ML-r2SCAN shifted to the HSE06 gap gives LaBiO2Se (space group I4mm) an α<sub>dir</sub>(589 nm) of 0.1 per μm.

ML-r2SCAN+rVV10 predicts that BaRuB (space group P4/nmm) has a spin polarization of the current of -4 %.

ML-r²SCAN predicts that Na<sub>3</sub>Cd<sub>4</sub>VS<sub>8</sub> (space group No. 9) has an absolute hydrostatic piezoelectric constant d<sub>h</sub> of 2.37 pC/N.

ML-r2SCAN+rVV10 predicts that Ba<sub>2</sub>Pd<sub>4</sub>Bi<sub>3</sub>As (space group No. 115) has a stiffness coefficient c<sub>13</sub> of 63 GPa.

ML-r2SCAN+U and HSE06 gives LiCoRhF6 (space group P312) a maximum effective transverse piezoelectric stress constant of a clamped thin film of 0.072 C m⁻².

ML-r2SCAN shifted to the HSE06 gap gives tetragonal Ag2ZnGeS4 (space group I-4) a refractive index at 589 nm of 2.68.

ML-r²SCAN gives Al<sub>16</sub>In<sub>9</sub>Sn<sub>8</sub> (space group No. 2) a root-mean-square Fermi velocity of 8.6 ×10⁵ m/s.

ML-r²SCAN gives LaIrIn4Ga (space group P4/mmm) a ħω_p (intraband, unscreened) of 4.81 eV.